Estimated by a model fitted to DFT

[surrogate HSE06] α-Al2O3, Li_Al-Ta_Al pair: complex binding energy, Li_Al(-2) + Ta_Al(0) → Li_Al–Ta_Al(-2) = 0.26 eV
[ML-predicted HSE06] ferroelectric orthorhombic HfO2, nearest-neighbor pair of a cobalt atom at an interstitial site and substitutional molybdenum on the hafnium sublattice: energy released by the reaction Mo_Hf(+2) + Co_i(+3) → Mo_Hf–Co_i(+5) = -0.92 eV